Ti₂HfGe₂ (201) [P4/mbm] was studied in ML-r2SCAN, where its work function Φ equals 4.27 eV.
amorphous Mo77Al23 oxynitride with 24% N was studied in ML-r²SCAN+rVV10 (remark: a learned potential made the glass), where its ΔE_form equals -2.11 eV per atom.
an amorphous SiO₂–HfO₂ dielectric stack whose Ca–In–O interlayer contains 3.6×10¹⁴ cations per square centimetre (50% Ca and 50% In) was studied in ML-r2SCAN (remark: a learned potential made the glass; this method failed a lab check; the HfO2 is largely crystalline), where its ΔVt equals -0.582 V.
Within ML-r²SCAN with HSE06's shift, amorphous PHfOx (P:Hf = 60:40) (remark: a learned potential made the glass; this method failed a lab check) is found to have an estimated Tauc optical gap of 6.43 eV.
Within ML-r2SCAN, Ba₂O₃Al₅ [Ibam] is found to have a shear modulus of 44.2 GPa.
Sn(100) (I4₁/amd)/MgTiO₃(0001) (R-3) was studied in ML-r²SCAN+rVV10 with HSE06 band edges (remark: this method failed a lab check), where its Schottky barrier to the conduction band equals 1.80 eV.
SrCu₂SbAs [P4/nmm] was studied in ML-r2SCAN, where its shear modulus equals 29.8 GPa.
Within ML-r²SCAN+rVV10, Li₂ZnSiTe₄ [I-42m] is found to have an orientation-averaged linear expansion coefficient α(300 K) of 10.3 ppm/K.
Pt₂Sc [Pbca] was studied in ML-r2SCAN, where its electron-phonon resistivity at 300 K equals 25.5 μΩ cm.
iron(III) arsenate (010) [P2/c] (from the bulk band edges) was studied in ML-r2SCAN, where its VBM depth below vacuum equals 8.01 eV.
amorphous SnGeGaOx (Sn:Ge:Ga = 46:40:14) was studied in ML-r2SCAN (remark: a learned potential made the glass), where its DC dielectric constant equals 11.5.
Ni₃Sn₄(20-1) (C2/m)/Ba₃In₂O₆(001) (I4/mmm) was studied in ML-r²SCAN+rVV10 with HSE06 band edges (remark: this method failed a lab check), where its Schottky barrier to the conduction band equals -0.25 eV.